These calculated values have been blurred a little, so none is exact.

In the approximate r2SCAN+rVV10 with HSE06 band edges description of the Ru (0001)/1L-MoSe$_2$ junction (remark: this method failed a lab check: a barrier's change between two contacts, against spectra), the hole injection barrier is 1.2 eV.
Approximate r2SCAN+rVV10 with HSE06 band edges hole injection barrier for face-centered cubic Pd (111) on a trigonal MgI$_2$ (0001) substrate (remark: this method failed a lab check: a barrier's change between two metals on one substrate): 3.4 eV.
For the valence band discontinuity (barrier for holes) for the Hf$_{0.5}$Si$_{0.5}$O$_{1.45}$N$_{0.36}$/Si interface (remark: a learned potential made the glass; this method failed its lab check), the approximate r2SCAN with hybrid band edges value is 2.84 eV.
Using approximate r2SCAN with hybrid band edges, we find that the valence band discontinuity (barrier for holes) for the Sr$_{0.8}$In$_{0.2}$O$_{1.1}$/4H-SiC interface (remark: a learned potential made the glass) is 2.29 eV.
Result for body-centered cubic Nb (111) on a trigonal La$_2$O$_2$Se (0001) substrate (remark: this method failed a lab check: a barrier's change between two metals on one substrate), approximate r2SCAN+rVV10 with HSE06 band edges level, hole injection barrier: 2.8 eV.
The entry for trigonal Ti$_6$O (0001) on a hexagonal BN (0001) substrate (remark: this method failed a lab check: a barrier's change between two metals on one substrate) records the approximate r2SCAN+rVV10 with HSE06 band edges hole injection barrier as 4.0 eV.
The predicted hole injection barrier for the TaSi$_2$/ZnSe (001) interface (remark: this method failed a lab check: a barrier's change between two contacts on one III–V crystal; this method failed a lab check: a barrier's change between two nitrides or other such compounds on Si or Ge), using approximate r2SCAN with HSE06 band edges, is 1.8 eV.
Approximate r2SCAN with HSE06 band edges | the Mg/InAlP$_2$ (001) interface (remark: this method failed a lab check: a barrier's change between two contacts on one III–V crystal; this method failed a lab check: a barrier's change between two nitrides or other such compounds on Si or Ge) | hole injection barrier | 1.20 eV
